Machine-learning estimates for materials that may not exist.

We ran ML-r²SCAN on Ca₄In₅Ga₂ in P2/m, No. 10 and found that its plasma energy is 4.78 eV. When FeRh₂Ir₉ in P4/mmm, No. 123 is calculated with ML-r²SCAN, the plasma energy is 5.10 eV. We ran ML-r²SCAN on GeHf in Pmmn and found that its plasma energy is 3.39 eV. When Y₃Mg₃Nb₁₈ZnIn₁₈ in I4mm, No. 107 is calculated with ML-r²SCAN, the plasma energy is 2.42 eV. We ran ML-r²SCAN on Fe₅Cu₄NiPt₁₆ in P2/m, No. 10 and found that its plasma energy is 4.38 eV. When Ti₂V₂CdAu₄ in P-62m, No. 189 is calculated with ML-r²SCAN, the plasma energy is 2.43 eV. When Nd₅BiTe₄ in Immm, No. 71 is calculated with ML-r2SCAN+rVV10, the plasma energy is 4.80 eV. We ran ML-r²SCAN on Ti₄SnSbN₂ in P-6m2, No. 187 and found that its plasma energy is 4.59 eV. We ran ML-r²SCAN on Sc₈In₂Ga in Immm, No. 71 and found that its plasma energy is 1.83 eV. We ran ML-r²SCAN on YSc3Ta8Al6B6 in Immm and found that its plasma energy is 2.61 eV. When FeZnGa in P4/nmm is calculated with ML-r²SCAN, the plasma energy is 5.50 eV. When CuAu₆Si in I4/mmm, No. 139 is calculated with ML-r²SCAN, the plasma energy is 6.36 eV. We ran ML-r2SCAN+rVV10 on Ba5SbP2 in I4/mcm and found that its plasma energy is 0.34 eV. We ran ML-r²SCAN on Mg₄Ga₃ in P6/mmm, No. 191 and found that its plasma energy is 7.63 eV. We ran ML-r²SCAN on Ta₅Co in Cmmm, No. 65 and found that its plasma energy is 4.47 eV. We ran ML-r²SCAN on Ca₂Ni₃Al₉ in C2/c, No. 15 and found that its plasma energy is 3.03 eV.